Estimated by a model fitted to DFT

We ran ML-estimated r2SCAN+rVV10 on Imma NiFe2O4(100) [spinel (110)] covered by Pm-3m ScAl3(110) (remark: this method failed a lab check: work of separation) and found that its work of separation per unit area is 2.83 J/m^2.